Wherever a method is named below, the value is a machine-learned estimate of what it would give, not a calculation or measurement. Some random noise has been added.

Result for P on the O sublattice next to a single Co interstitial in Hf0.5Zr0.5O2 in hafnia's polar orthorhombic form, with Hf and Zr in alternate (001) planes, ML-estimated HSE06 level, binding energy (cost of moving the two defects far apart, all species neutral): about 3.6 eV.
ML-estimated r2SCAN interfacial work of separation for Sn(100) on Nb-ended 211 MAX-type Nb2AlC(0001) with 9.0 C atoms per square nanometre trapped beneath the film (remark: not checked against measurements): 1.6 J/m².
The pair binding strength (energy by which the neutral pair lies below its separate neutral constituents) that ML-estimated HSE06 assigns to the 1NN complex of a single Li atom replacing Ga with the P monovacancy in GaP is about 3.6 eV.
Applied to Sn on a host lattice site at the buried interface of TaCr2-covered Si(111) (remark: an idealized interface), ML-estimated r2SCAN gives the interface segregation energy as about 0.04 eV.
The ML-estimated r2SCAN+rVV10 result for the impurity-modified work of separation of Re(0001) on WO3(010) (monoclinic tungsten trioxide structure) with B impurities at 1.4e15 cm⁻² where the two meet (remark: this method failed a lab check: a work of adhesion's change between two substrates) is about 0.9 J/m2.
